Estimates, from a fitted model

For each compound: ML-estimated band-gap energy [eV]; ML-estimated modulus of compression [GPa]; ML-estimated Debye temperature [K]
Ga3As2P is 1.8 79 370
Li3Sb2F9 is 5.5 31.9 300
Au3Pt2Cs3O10 is 1.9 39.7 180
Rb0.6Na0.4SbSe2 is 1.5 18.8 150
Ni5GeB2O10 is 3.8 181 590
Li2Cu3O13S3 is 3.0 54 430
DyCeSe3 is 1.1 73 230
Rb2Pb6O13 is 1.8 82 230
Bi0.3Al1.7Te5 is 0.9 21.5 170
Pb0.95Cu0.05TiO3 is 3.4 77 320
AgTe15 is 0.44 26.9 150
SnGa2S3F2 is 2.5 37.2 270
CdCr1.51Sb0.49S4 is 1.3 86 280
TiEu3Se7 is 0.63 59 210
K0.04Ni0.96O is 3.8 183 590
PbCs2I2Cl4 is 2.2 11.6 110